Surrogate-model predictions

| Formula | Method | Remark | Interfacial work of separation [J/m2] |
|---|---|---|---|
| Fd-3m YPt2(100) on Fddd BaAu2P4(001) | ML-r²SCAN+rVV10 | this method failed a lab check: work of separation | 2.6 |
| tetragonal AlGaAs2 (100) [zincblende (110)] on orthorhombic LaOS (111) | ML-r²SCAN+rVV10 | - | 0.5 |
| cubic LaPd3 (100) on orthorhombic platinum digermanide (110) | ML-r²SCAN+rVV10 | - | 3.2 |
| Imm2 Cu2SnTe3(101) on R-3m PdCoO2(01-12) | ML-r²SCAN+rVV10 | - | 1 |
| interface between platinum (001) and lanthanum phosphate (010) (monazite type) | ML-r²SCAN+rVV10 | this method failed a lab check: a work of adhesion's change between two substrates | 0.8 |
| I41md TaAs(101) on Im-3m V(110) | ML-r²SCAN+rVV10 | - | 4.2 |
| orthorhombic Ti9Se2 (010) on fcc copper (100) | ML-r²SCAN+rVV10 | - | 2.4 |
| hexagonal nickel antimonide (10-10) on tetragonal niobium phosphide (103) | ML-r²SCAN+rVV10 | - | 1.3 |